Values estimated by a neural network for materials that may not exist

We ran ML-DFT (r2SCAN) on Pb in Ti at 750 K and found that its free energy change per solute atom on segregation from the bulk to grain boundaries is -0.34 eV.